Compound  Symmetry  Method  Wavelength (dip in reflectance) [nm]
La₂SiC  P2₁/m, monoclinic  ML-r²SCAN  528
OsCaSrO₄  I4mm, tetragonal  ML-r²SCAN  573
ZnCuMg₃  C2/m, monoclinic  ML-r²SCAN  674
BiNi2Te3  C2/m  ML-r²SCAN+rVV10  486
Sn₇Pt₂Y  I4/mmm, tetragonal  ML-r²SCAN  552
OSi₃  P2₁/m, monoclinic  ML-r²SCAN  530
AuPd₄Co₆Mn₃Lu₆  P3m1, trigonal  ML-r²SCAN  519
Pt₅Ag₂Cu₄AlMg₈  R-3m, rhombohedral  ML-r²SCAN  445